These calculated values have been blurred a little, so none is exact

GaN, (Ge_Ga–Sn_Ga) defect complex | approximate hybrid DFT (HSE06) | E_b (Fermi level in the middle of the gap, positive means attraction) -0.26 eV
AlN, (Ge_Al–O_N) defect complex | approximate hybrid DFT (HSE06) | E_b ((Ge_Al–O_N)^{+2} formed from Ge_Al^{+1} + O_N^{+1}, positive means attraction) -1.6 eV
monoclinic HfO2 [P21/c, no. 14], (Y_Hf–F_i) defect complex | approximate hybrid DFT (HSE06) (remark: Y_Hf–F_i(0) can rearrange into a lower defect; the host may rearrange around Y_Hf–F_i(0); Y_Hf–F_i can rearrange into a lower defect; the host may rearrange around F_i(0); F_i can rearrange into a lower defect) | E_b (neutral pair from neutral constituents, positive means attraction) 0.78 eV
ordered Hf0.5Zr0.5O2 [Pc, no. 7], (Sr_Hf–H_i) defect complex, ordered alloy | approximate hybrid DFT (HSE06) | E_b ((Sr_Hf–H_i)^{-1} formed from Sr_Hf^{-2} + H_i^{+1}, positive means attraction) 0.58 eV
InGaZnO4 [P2/m, no. 10], (O_i–O_i) defect complex, ordered alloy | approximate hybrid DFT (HSE06) | E_b (neutral pair from neutral constituents, positive means attraction) -1.08 eV